{"formula": "Ca3Al2Si3O12", "sg": "Ia-3d, cubic", "case": "Bi substitutional on Si, in the growth that favours it most", "xc": "ML-r2SCAN with HSE06 band edges", "remark": "further charges may be stable", "formation energy (EF = Eg/2) [eV]": 2.71}
{"formula": "Ca3BN3", "sg": "Pa-3, cubic", "case": "N vacancy, in the growth that favours it most", "xc": "ML-r2SCAN with HSE06 band edges", "remark": "further charges may be stable", "formation energy (EF = Eg/2) [eV]": -0.34}
{"formula": "CaCN2", "sg": "R-3m", "case": "Mg on Ca's site, in the growth that favours it most", "xc": "ML-r2SCAN with HSE06 band edges", "remark": "further charges may be stable", "formation energy (EF = Eg/2) [eV]": 0.55}
{"formula": "ordered Na0.5Li0.5YS2", "sg": "Imma, orthorhombic", "case": "N substitutional on S, in the growth that favours it most", "xc": "ML-r2SCAN+rVV10 with HSE06 band edges", "remark": "further charges may be stable", "formation energy (EF = Eg/2) [eV]": 1.65}
{"formula": "P3SbO7", "sg": "P-1", "case": "interstitial O, in the growth that favours it most", "xc": "ML-r2SCAN with HSE06 band edges", "remark": "further charges may be stable", "formation energy (EF = Eg/2) [eV]": 0.90}
{"formula": "ordered MgGe0.5Si0.5P2", "sg": "I-4, tetragonal", "case": "Y substitutional on Mg, in the growth that favours it most", "xc": "ML-r2SCAN with HSE06 band edges", "remark": "further charges may be stable", "formation energy (EF = Eg/2) [eV]": 1.56}
{"formula": "leiteite (zinc metaarsenite)", "case": "Li substitutional on Zn, in the growth that favours it most", "xc": "ML-r2SCAN+rVV10 with HSE06 band edges", "remark": "further charges may be stable", "formation energy (EF = Eg/2) [eV]": 0.47}
{"formula": "AcSb3O9", "sg": "Immm, orthorhombic", "case": "native Ac interstitial, in the growth that favours it most", "xc": "ML-r2SCAN with HSE06 band edges", "remark": "further charges may be stable", "formation energy (EF = Eg/2) [eV]": 0.82}
{"formula": "AgIn3As2Te2", "sg": "P-4m2", "case": "interstitial Li", "xc": "an ML model of the study of a defect (r2SCAN+rVV10, against HSE06's band edges)", "remark": "further charges may be stable", "mid-gap defect formation energy in the most favourable chemical-potential limit [eV]": 0.38}
{"formula": "ordered Cd0.5Zn0.5Te", "sg": "I-42d, tetragonal", "case": "Br substitutional on Te", "xc": "an ML model of the study of a defect (r2SCAN+rVV10, against HSE06's band edges)", "remark": "further charges may be stable", "mid-gap defect formation energy in the most favourable chemical-potential limit [eV]": 0.53}
{"formula": "Nb2NiRuSn2", "sg": "I-42d, tetragonal", "case": "Se substitutional on Sn, in the growth that favours it most", "xc": "ML-r2SCAN with HSE06 band edges", "remark": "further charges may be stable", "formation energy (EF = Eg/2) [eV]": 1.42}
{"formula": "YAg3Se3", "sg": "R-3, rhombohedral", "case": "Se vacancy, in the growth that favours it most", "xc": "ML-r2SCAN+rVV10 with HSE06 band edges", "remark": "further charges may be stable", "formation energy (EF = Eg/2) [eV]": 2.01}
{"formula": "In2WO6", "sg": "P42/mnm", "case": "interstitial In, in the growth that favours it most", "xc": "ML-r2SCAN with HSE06 band edges", "remark": "further charges may be stable", "formation energy (EF = Eg/2) [eV]": -0.71}
{"formula": "KLaTe2", "sg": "R-3m, rhombohedral", "case": "I substitutional on Te, in the growth that favours it most", "xc": "ML-r2SCAN+rVV10 with HSE06 band edges", "remark": "further charges may be stable", "formation energy (EF = Eg/2) [eV]": -0.30}
{"formula": "ordered Ga0.875Al0.125P", "sg": "F-43m, cubic", "case": "Pm substitutional on Ga, in the growth that favours it most", "xc": "ML-r2SCAN with HSE06 band edges", "remark": "further charges may be stable", "formation energy (EF = Eg/2) [eV]": 2.66}
{"formula": "Bi3AsS6", "sg": "P21/m", "case": "interstitial S, in the growth that favours it most", "xc": "ML-r2SCAN+rVV10 with HSE06 band edges", "remark": "further charges may be stable", "formation energy (EF = Eg/2) [eV]": 0.64}
{"formula": "CuBSe2", "sg": "Pna21, orthorhombic", "case": "Pr substitutional on Cu, in the growth that favours it most", "xc": "ML-r2SCAN with HSE06 band edges", "remark": "further charges may be stable", "formation energy (EF = Eg/2) [eV]": 5.31}
{"formula": "LiZn3InS5", "sg": "P1, triclinic", "case": "S vacancy, in the growth that favours it most", "xc": "ML-r2SCAN with HSE06 band edges", "remark": "further charges may be stable", "formation energy (EF = Eg/2) [eV]": 1.59}
{"formula": "GaAl3O6", "sg": "R-3", "case": "interstitial Zn", "xc": "an ML model of the study of a defect (r2SCAN, against HSE06's band edges, with one trapped carrier's self-interaction removed)", "remark": "further charges may be stable", "mid-gap defect formation energy in the most favourable chemical-potential limit [eV]": 4.18}
{"formula": "Cu3VO5", "sg": "P2/c, monoclinic", "case": "C substitutional on O, in the growth that favours it most", "xc": "ML-r2SCAN with HSE06 band edges", "remark": "further charges may be stable", "formation energy (EF = Eg/2) [eV]": 5.84}
{"formula": "CaHo2S4", "sg": "Pnma, orthorhombic", "case": "Zr substitutional on Ho, in the growth that favours it most", "xc": "ML-r2SCAN with HSE06 band edges", "remark": "further charges may be stable", "formation energy (EF = Eg/2) [eV]": -0.53}
{"formula": "RhP2", "sg": "P21/c", "case": "S on P's site, in the growth that favours it most", "xc": "ML-r2SCAN with HSE06 band edges", "remark": "further charges may be stable", "formation energy (EF = Eg/2) [eV]": 0.41}
{"formula": "ordered Cs1.2K1.8SbSe3", "sg": "P21/m, monoclinic", "case": "K vacancy, in the growth that favours it most", "xc": "ML-r2SCAN+rVV10 with HSE06 band edges", "remark": "further charges may be stable", "formation energy (EF = Eg/2) [eV]": 0.33}
{"formula": "yttrium molybdate", "sg": "Pba2, orthorhombic", "case": "Zr substitutional on Y", "xc": "an ML model of the study of a defect (r2SCAN, against HSE06's band edges, with one trapped carrier's self-interaction removed)", "remark": "further charges may be stable", "mid-gap defect formation energy in the most favourable chemical-potential limit [eV]": -0.38}